Properties predicted by machine learning for real and hypothetical materials (not simulated directly).

Calculations on Zr₃FeAg₂Zn₃ [P-62m, #189] with ML-r2SCAN meta-GGA yield a Drude plasma energy ħΩ_p of 2.45 eV.